Learned estimates of DFT results for known or invented materials

compound	symmetry	system	theory	γ_surf [J/m^2]
(110)-oriented Mn2Sr2PSbH2 surface	P4mm, tetragonal	-	ML-r2SCAN meta-GGA	0.8
(011)-oriented Ga5Ge3 surface	Pbam, orthorhombic	-	ML-r2SCAN meta-GGA	0.6
(111)-oriented AlCuMn surface	Cmcm, orthorhombic	-	ML-r2SCAN+rVV10	1.9
U12SiGe3	P-1	(1-10) surface	ML-r2SCAN meta-GGA	1.5
(010)-oriented Ga2Cd2Zn4Ba2O11 surface	Pnma, orthorhombic	-	ML-r2SCAN meta-GGA	1.0
(001)-oriented In14Cd8Ba11 surface	C2/m, monoclinic	-	ML-r2SCAN meta-GGA	0.5
LaMgScSn2	I4/mmm	(112) surface	ML-r2SCAN meta-GGA	0.9
aluminum nitride (AlN)	Pbca, orthorhombic	(001) face	ML-r2SCAN+rVV10	2.5
(10-11)-oriented AlPd2Mg surface	P63/mmc, hexagonal	-	ML-r2SCAN+rVV10	1.6
(0001)-oriented Sn5GaSr surface	P3m1, trigonal	-	ML-r2SCAN meta-GGA	0.4
(401)-oriented Hf3Te surface	C2/m, monoclinic	-	ML-r2SCAN meta-GGA	0.9
Mg8Zn3SrSe12	P1	(001) surface	ML-r2SCAN meta-GGA	0.5